Estimated by a model fitted to DFT

crystal & functional & remark & work of separation [J/m²] \\
\hline
Ti3Se4 (10-10)/W5Si3 (101) interface & ML-predicted r²SCAN+rVV10 & - & 2.53 \\
Cmcm ScGe2(010) on R3c BiAlO3(11-20) & ML-predicted r²SCAN+rVV10 & this method failed a lab check: work of separation & 2.48 \\
Cu (111)/CdO (100) interface & ML-predicted r²SCAN+rVV10 & this method failed a lab check: work of separation & 1.41 \\
TiO2 (100) (rutile type)/Mg (0001) interface & ML-predicted r²SCAN+rVV10 & this method failed a lab check: a work of adhesion's change between two substrates & 1.27 \\
Ir (100)/BaNiF6 (10-10) interface & ML-predicted r²SCAN+rVV10 & this method failed a lab check: work of separation & 1.19 \\
V2GaC (10-10)/ZrSiO4 (100) interface & ML-predicted r²SCAN+rVV10 & this method failed a lab check: work of separation & 0.68 \\
AlWO4 (20-1)/CsCl (110) interface & ML-predicted r²SCAN+rVV10 & - & 0.34 \\
P213 PtAl(111) on Pm-3m LaB6(111) & ML-predicted r²SCAN+rVV10 & - & 2.29 \\
Ti2Se (100)/CuInS2 (101) interface & ML-predicted r²SCAN+rVV10 & this method failed a lab check: work of separation & 2.69 \\
NdB6 (111)/MgPd (111) interface & ML-predicted r²SCAN+rVV10 & - & 2.05 \\
TaSb2 (10-1)/Mg2PN3 (100) interface & ML-predicted r²SCAN+rVV10 & this method failed a lab check: work of separation & 0.57 \\
HfGe2 (010)/PbSe (100) interface & ML-predicted r²SCAN+rVV10 & this method failed a lab check: work of separation & 1.17 \\
MnPt (101)/NbGa3 (101) interface & ML-predicted r²SCAN+rVV10 & - & 3.28 \\
Fd-3m LaRh2(110) on Pm-3m TiIr3(110) & ML-predicted r²SCAN+rVV10 & - & 4.88 \\
Pm-3m LaZn(110) on I4/mcm Mo2B(211) & ML-predicted r²SCAN+rVV10 & - & 3.13 \\
R-3c Ni3C(11-23) on I4/mmm Dy2O2Te(102) & ML-predicted r²SCAN+rVV10 & this method failed a lab check: work of separation & 1.64 \\
Fm-3m Co(111) on P63/m PrBr3(10-10) & ML-predicted r²SCAN+rVV10 & this method failed a lab check: work of separation & 0.58 \\
ZrRu (111)/WS2 (0001) interface & ML-predicted r²SCAN+rVV10 & this method failed a lab check: work of separation & 1.58 \\
Al(001) on Al-ended Ta2AlC(0001) (211 MAX structure) & ML-predicted r²SCAN+rVV10 & this method has passed no lab check, and failed one on pairs that react & 2.51 \\
P63/mmc Nb2GaC(0001) on P-31m PbSb2O6(10-12) & ML-predicted r²SCAN+rVV10 & this method failed a lab check: work of separation & 3.75 \\
P2/c GdTaO4(001) on Fd-3m La2Sn2O7(100) & ML-predicted r²SCAN+rVV10 & - & 1.53 \\
BaPd (010)/Pt (111) interface & ML-predicted r²SCAN+rVV10 & - & 2.38 \\
LaPt2 (100)/BaNb2O6 (021) interface & ML-predicted r²SCAN+rVV10 & this method failed a lab check: work of separation & 1.52 \\
NdHg (110)/Cu2GeS3 (010) interface & ML-predicted r²SCAN+rVV10 & this method failed a lab check: work of separation & 1.92 \\
Cmcm HfSi2(001) on Pm-3m BaMoO3(100) & ML-predicted r²SCAN+rVV10 & - & 2.05 \\
MgB7 (001)/Ba3Nb2O8 (0001) interface & ML-predicted r²SCAN+rVV10 & - & 1.09 \\
Ti2InN (10-10)/Pd (100) interface & ML-predicted r²SCAN+rVV10 & - & 2.86 \\
Cu (100)/WSi2 (101) interface & ML-predicted r²SCAN+rVV10 & - & 3.22 \\
YPt2 (110)/BaB2Se6 (001) interface & ML-predicted r²SCAN+rVV10 & this method failed a lab check: work of separation & 1.09 \\
Ag(001) on Al2SiO5(001) (andalusite structure) & ML-predicted r²SCAN+rVV10 & this method failed a lab check: a work of adhesion's change between two substrates & 0.68 \\
P-3m1 Pr2O2S(0001) on P4/nmm AgLaOS(001) & ML-predicted r²SCAN+rVV10 & - & 0.79 \\
MnP-structured NiSi (011)/Zr (0001) interface & ML-predicted r²SCAN+rVV10 & this method has passed no lab check, and failed one on pairs that react & 4.19 \\